Neural-network predictions for possibly hypothetical materials (not first-principles results).

[ML-r²SCAN] BeO8W2Zn (C2/c, monoclinic): static εr = 16.0
[ML-r²SCAN] Fe-Ni-B glass (31 at.% Ni and 18 at.% B, balance Fe) (remark: a learned potential made the glass): formation energy E_f = 0.00 eV/atom